## Y2Ru3Al in R-3m, no. 166
ML-r2SCAN meta-GGA results
daylight transmittance of a 10 nm film: 21.2 %